Compound  Symmetry  Case  Method  Remark  Result
tetragonal K2PdCl4(111) on a cubic AlP(110) substrate  -  -  ML-r2SCAN+rVV10 with HSE06 band edges  -  band offset CBM(film) − CBM(substrate) -0.74 eV
orthorhombic Sc2RhB6  Pbam  -  ML-DFT-r2SCAN  -  crystal binding energy relative to isolated atoms 6.42 eV atom⁻¹
Ca2ScTaO6  Fm-3m  -  ML-DFT-r2SCAN  -  average phonon frequency 327 cm⁻¹
orthorhombic BaCu4Ge2  Cmmm  -  ML-DFT-r2SCAN  -  absorptive part ε2 of the interband dielectric function averaged from 800 to 2500 nm 17.2
orthorhombic Sr3Ti2MoO9  Pnma  -  ML-r2SCAN+U and HSE06  -  total infrared intensity 27851 km/mol
junction between Al0.75Ga0.25As0.875Sb0.125 and InP, pseudomorphic on InP(001)  -  -  ML-HSE06+SOC  -  estimated energy gap of the first layer 1.52 eV
monoclinic Cu2CdGeO2S2  C2  Ge vacancy defect, optimal growth conditions for forming the defect  ML-r2SCAN with HSE06 band edges  further charges may be stable  defect formation energy ΔHD,q (q = +2, EF = EV) 3.70 eV
monoclinic La3U2Si6Sn3Ge  C2/m  -  ML-DFT-r2SCAN  -  product of resistivity and electron mean free path along the least favourable axis 56 ×10⁻¹⁶ Ω m²